compound	symmetry	method	average linear thermal expansivity at T = 300 K [×10⁻⁶ K⁻¹]
ScCr3C2N2	P4/m	ML-DFT (r2SCAN)	7.0